Machine-learning estimates, not calculations

According to surrogate HSE06, the Ba_Si-Cl_O pair in HfSiO4 [I41/amd] has a binding energy of the -1 complex of 1.82 eV.
At the ML-estimated HSE06 level, Sc on In's site next to a vacancy of In in zinc-blende InP shows a binding energy (positive if they attract) (Sc_In(0) + v_In(-3) → Sc_In–v_In(-3)) of 0.02 eV.
At the ML-estimated HSE06 level, the Be_Ga-V_Ga pair in zinc-blende GaP [F-43m] shows a pair binding energy at total charge -4 of -1.04 eV.
At the surrogate HSE06 level, the nearest-neighbour configuration of an interstitial H atom and the Ba-on-C substitution in C [Fd-3m] shows a fixed-charge binding energy (q = +2) of 2.43 eV.